Surrogate-model predictions for real and hypothetical materials (not simulated directly)

an ML model of a dielectric-dependent hybrid + spin-orbit coupling run on junction between AgNbO3 and PbSnO3, (001) orientation, at the in-plane lattice constant of LaAl0.25Sc0.75O3 (remark: this method failed a lab check) finished: band offset VBM(first layer) − VBM(second layer) = 0.29 eV
an ML model of a dielectric-dependent hybrid + spin-orbit coupling run on Ba0.5Pb0.5TiO3/SrHfO3 on BaTiO3(001) (remark: this method failed a lab check) finished: band offset VBM(first layer) − VBM(second layer) = 1.36 eV